Machine-learning estimates, not calculations

Task: estimate the ML-estimated HSE06 result for a Nb_Hf-Se_O pair in monoclinic hafnia.
Answer: binding energy (positive if they attract) (Nb_Hf(-1) + Se_O(-1) → Nb_Hf–Se_O(-2)) 0.68 eV

Task: estimate the surrogate HSE06 result for a Li_Al-Vac_Al pair in alpha-aluminum oxide.
Answer: binding energy (positive if they attract) (Fermi level at mid-gap) -1.96 eV

Task: estimate the ML-predicted HSE06 result for the complex formed by a substitutional vanadium impurity at the Si site and a substitutional Zn impurity at the Si site in 4H-silicon carbide.
Answer: binding energy (positive if they attract) (vanadium_Si(-1) + Zn_Si(-2) → vanadium_Si–Zn_Si(-3)) -0.86 eV